amorphous B59Si23N18 at 2.446 g/cm³
functional: ML-r2SCAN+rVV10
remark: a learned potential made the glass
modulus of elasticity in tension: 215 GPa

Ge1−xSnx (x = 0.0625)/Si0.5Ge0.4375Sn0.0625 heterojunction, coherently strained to (001)-oriented Ge
functional: ML-HSE06 + SOC
remark: this method failed a lab check
CBO (Si0.5Ge0.4375Sn0.0625 relative to Ge0.9375Sn0.0625): -0.2 eV

cubic TiZrSr2O6 [Fm-3m], oxygen vacancy (V_{O}) diffusion, ion charge: -2, path: the easiest
functional: ML-r2SCAN on a learned potential's paths
diffusion barrier: 0.6 eV

Co(0001) on SrF2(110) (fluorite structure)
functional: ML-r2SCAN+rVV10 with HSE06 band edges
electron Schottky barrier: 3.8 eV